* P3121 BeF2(10-10)/P4/mmm K2PdCl4(001) heterointerface: ML-r2SCAN+rVV10 with HSE06 band edges valence offset (film less substrate) -6.1 eV
* Fm-3m BaS(100)/R-3c GaF3(01-12) heterointerface: ML-r2SCAN+rVV10 with HSE06 band edges valence offset (film less substrate) 6.3 eV
* R-3m Sb2Te3(0001)/Pm-3m RbAu(110) heterointerface: ML-r2SCAN+rVV10 with HSE06 band edges valence offset (film less substrate) -0.6 eV
* P-3m1 HfS2(0001)/P-4m2 InGaAs2(001) [zincblende (100)] heterointerface, lattice match 2: ML-r2SCAN+rVV10 with HSE06 band edges valence offset (film less substrate) -1.6 eV
* F-43m CuBr(110) on P63/mmc BN(0001): ML-r2SCAN+rVV10 with HSE06 band edges valence offset (film less substrate) 1.0 eV
* P-3c1 Mg4Nb2O9(0001)/Fm-3m Xe(110) heterointerface: ML-r2SCAN+rVV10 with HSE06 band edges valence offset (film less substrate) 1.7 eV
* F-43m BeS(100)/P42/mnm SnO2(100) heterointerface: ML-r2SCAN+rVV10 with HSE06 band edges valence offset (film less substrate) 2.3 eV
* P213 FeSi(110)/P-4m2 Ga2AsP(100) [zincblende (110)] heterointerface: ML-r2SCAN+rVV10 with HSE06 band edges valence offset (film less substrate) 0.1 eV
* P-4m2 AlInAs2(001) [zincblende (100)]/Pnma GeSe(001) heterointerface: ML-r2SCAN+rVV10 with HSE06 band edges valence offset (film less substrate) -0.1 eV
* Pna21 LiB3O5(210) on P4/nmm WO3(001): ML-r2SCAN+rVV10 with HSE06 band edges valence offset (film less substrate) -0.2 eV
* Fm-3m PbSe(110)/R-3c Al2O3(11-23) heterointerface: ML-r2SCAN+rVV10 with HSE06 band edges valence offset (film less substrate) 3.1 eV
* Pm-3m SrTiO3(100)/P42/mnm MgF2(101) heterointerface, lattice match 2: ML-r2SCAN+rVV10 with HSE06 band edges valence offset (film less substrate) 3.1 eV
* P3221 SiO2(01-11) on Fmmm Cs2P3(001): ML-r2SCAN+rVV10 with HSE06 band edges valence offset (film less substrate) -6.4 eV
* Fm-3m Li2S(111)/R-3m NaLuS2(0001) heterointerface: ML-r2SCAN+rVV10 with HSE06 band edges valence offset (film less substrate) -0.1 eV
* Pn-3m SiC2N4(110)/F-43m ZrPdSi(100) heterointerface: ML-r2SCAN+rVV10 with HSE06 band edges valence offset (film less substrate) -2.3 eV
* P-3m1 Ge2Sb2Te5(0001) on R-3m YOF(0001): ML-r2SCAN+rVV10 with HSE06 band edges valence offset (film less substrate) 2.9 eV